Surrogate-model predictions

formula; case; method; binding energy (positive if they attract) (Fermi level at mid-gap) [eV]
monoclinic HfO2; La_Hf-V_Hf complex; surrogate HSE06; -0.21